Surrogate-model predictions

We ran ML-estimated HSE06 on P_Zn-Zn_i in wurtzite zinc oxide (P6_3mc, No. 186) and found that its E_bind (EF at the VBM, positive = bound) is -2.3 eV. We ran ML-estimated HSE06 on C_O-V_Al in α-alumina (R-3c, No. 167) and found that its E_bind ((C_O–V_Al)′′′ formed from C_O× + V_Al′′′, positive = bound) is 0.4 eV.